Surrogate-model predictions

P42/mnm IrO2(100)/F-43m LuNiSb(110) was studied in estimated r²SCAN+rVV10 (remark: this method failed a lab check: work of separation), where its W_sep equals 3.69 J/m^2. Within estimated r²SCAN+rVV10, I4/mmm TiAl3(001)/P-3m1 Sc2C(0001) is found to have a W_sep of 3.1 J/m^2. Pnma Ir2Si(010)/P21/m ZrSe3(001) was studied in estimated r²SCAN+rVV10 (remark: this method failed a lab check: work of separation), where its W_sep equals 1.24 J/m^2. Cmcm SrSn(111) on P42/mnm IrO2(110) was studied in estimated r²SCAN+rVV10, where its W_sep equals 2.64 J/m^2. Pnma LaScO3(001)/P63/mmc WSe2(0001) was studied in estimated r²SCAN+rVV10, where its W_sep equals 0.43 J/m^2. Fm-3m Ag(110) on F-43m ZnTe(110) was studied in estimated r²SCAN+rVV10 (remark: this method failed a lab check: work of separation), where its W_sep equals 0.82 J/m^2. Within estimated r²SCAN+rVV10, Fm-3m Al(110)/Pnnm RuSb2(010) (remark: this method failed a lab check: work of separation) is found to have a W_sep of 1.72 J/m^2. P21/c MoO2(010)/P4/mmm FeNi(101) was studied in estimated r²SCAN+rVV10, where its W_sep equals 2.28 J/m^2. Al(111) on ZrO2(100) (polar orthorhombic hafnia structure) was studied in estimated r²SCAN+rVV10 (remark: this method failed a lab check: a work of adhesion's change between two substrates), where its W_sep equals 1.26 J/m^2. I4/mmm TiGa3(112) on P21/c LaTaO4(001) was studied in estimated r²SCAN+rVV10 (remark: this method failed a lab check: work of separation), where its W_sep equals 0.97 J/m^2. Within estimated r²SCAN+rVV10, P63/mmc Mg(10-10)/P-6m2 WC(10-11) is found to have a W_sep of 2.57 J/m^2. Fm-3m LaSe(100) on Ibam SiS2(010) was studied in estimated r²SCAN+rVV10 (remark: this method failed a lab check: work of separation), where its W_sep equals 0.4 J/m^2. P6/mmm ScB2(10-11) on Im-3m Li(110) was studied in estimated r²SCAN+rVV10, where its W_sep equals 1.97 J/m^2. Within estimated r²SCAN+rVV10, Fm-3m Co2MnSi(111) on P63/mmc C(0001) is found to have a W_sep of 1.04 J/m^2. Within estimated r²SCAN+rVV10, Fm-3m Ag(110)/Fddd TiGe2(010) is found to have a W_sep of 1.69 J/m^2. Y(0001) on MoO2(−101) (tugarinovite structure) was studied in estimated r²SCAN+rVV10 (remark: this method has passed no lab check, and failed one on pairs that react), where its W_sep equals 3.74 J/m^2. Within estimated r²SCAN+rVV10, Cd(0001) on top of Ti5Si3(10−10) (Mn5Si3 type) (remark: this method has passed no lab check, and failed one on pairs that react) is found to have a W_sep of 1.68 J/m^2. Within estimated r²SCAN+rVV10, F-43m ScPtSb(110)/C2221 Y3TaO7(100) is found to have a W_sep of 1.52 J/m^2. Within estimated r²SCAN+rVV10, Fm-3m Cu(111) on Fd-3m LaNi2(100) is found to have a W_sep of 2.98 J/m^2. Within estimated r²SCAN+rVV10, C2/m Ni3Sn4(001) on Pm-3m KMgF3(100) (remark: this method failed a lab check: work of separation) is found to have a W_sep of 0.4 J/m^2. Cmc21 Ge2ON2(010)/P63/mmc MoTe2(0001) was studied in estimated r²SCAN+rVV10, where its W_sep equals 0.29 J/m^2. P63/mmc Ho(0001)/Fm-3m NbC(100) was studied in estimated r²SCAN+rVV10, where its W_sep equals 2.97 J/m^2. Within estimated r²SCAN+rVV10, P63/mmc Zr(10-10)/P63mc BeO(0001)A (remark: this method failed a lab check: work of separation) is found to have a W_sep of 2.44 J/m^2. P63/mmc WSe2(0001)/I-42d AgInSe2(110) was studied in estimated r²SCAN+rVV10, where its W_sep equals 0.24 J/m^2. Ru(0001) on top of NaCl(110) (rock salt type) was studied in estimated r²SCAN+rVV10 (remark: this method failed a lab check: a work of adhesion's change between two substrates), where its W_sep equals 0.66 J/m^2. Within estimated r²SCAN+rVV10, I41/amd MoB(001) on Pnnm PtGe2(101) is found to have a W_sep of 2.76 J/m^2. Within estimated r²SCAN+rVV10, Pm-3m NbIr3(100)/Fm-3m LiH(100) (remark: this method failed a lab check: work of separation) is found to have a W_sep of 3.3 J/m^2. R-3m PdCoO2(01-15)/P4/nmm BaHCl(001) was studied in estimated r²SCAN+rVV10 (remark: this method failed a lab check: work of separation), where its W_sep equals 0.7 J/m^2. R-3m As(0001)/P212121 BeO2H2(001) was studied in estimated r²SCAN+rVV10 (remark: this method failed a lab check: work of separation), where its W_sep equals 0.23 J/m^2. C2/m Hf2Te(001) on Pbcn V2C(110) was studied in estimated r²SCAN+rVV10, where its W_sep equals 2.3 J/m^2. Fm-3m NiSi2(110)/C2/c Ba2ZnO3(001) was studied in estimated r²SCAN+rVV10 (remark: this method failed a lab check: work of separation), where its W_sep equals 1.18 J/m^2. Within estimated r²SCAN+rVV10, Fm-3m Ar(111)/F-43m GaN(111)A is found to have a W_sep of 0.22 J/m^2.